Estimated by a model fitted to DFT

estimated r²SCAN gives Pd migration by the interstitial mechanism in HfO2 (P21/c) (monoclinic, charge 0) a migration barrier of 2.32 eV.